Estimated by a model fitted to DFT

## tetragonal In(001) on top of hexagonal TiSe(10-10)
ML-r2SCAN+rVV10 results
work of separation: 0.95 J/m²